ML estimates

bismuth monoxide in No. 164
functional: ML-r²SCAN+rVV10
mean linear thermal expansion at 300 K: 13.1 ppm/K

MgAu3P2 in C2/m
functional: ML-r²SCAN, quasi-harmonic to first order
mean linear thermal expansion at 300 K by r2SCAN: 15.1 10⁻⁶/K

C14H10CuI2O5 in No. 2
functional: ML-DFT (r2SCAN)
mean linear thermal expansion at 300 K: 18.2 ppm/K

ThYZn2InCu in No. 2
functional: ML-r²SCAN, quasi-harmonic to first order
mean linear thermal expansion at 300 K by r2SCAN: 13.5 10⁻⁶/K

zinc hexafluorostannate in No. 148
functional: ML-r²SCAN+U
mean linear thermal expansion at 300 K: 23.2 ppm/K

Ti6B8AsP in No. 166
functional: ML-r²SCAN, quasi-harmonic to first order
mean linear thermal expansion at 300 K by r2SCAN: 6.4 10⁻⁶/K

W3MoS8 in No. 187
functional: ML-r²SCAN+rVV10
mean linear thermal expansion at 300 K: 6.8 ppm/K

U2NpO6 in No. 164
functional: ML-DFT (r2SCAN)
mean linear thermal expansion at 300 K: 8.4 ppm/K